an ML model of the study of adsorption in HSE06 (starting from r2SCAN's structures) predicts that the (101) surface of EuIr2Ge2 (europium iridium germanide) (space group I4/mmm) has a HSE06 adsorption energy of O of -0.13 eV.